Task: estimate the ML-r²SCAN+rVV10 shifted to the HSE06 gap result for monoclinic NaCs4B2Cl11 (No. 15).
Answer: refractive index nc at 589 nm 1.68

Task: estimate the ML-r²SCAN+U shifted to the HSE06 gap result for monoclinic MnCe3P10O32 (No. 4).
Answer: refractive index nc at 589 nm 1.70

Task: estimate the ML-r²SCAN shifted to the HSE06 gap result for SmYbS3 (Cmcm).
Answer: refractive index nc at 589 nm 2.69

Q: What does ML-r²SCAN shifted to the HSE06 gap give for K5IO6 (C2/m)?
A: The refractive index nc at 589 nm is 1.69.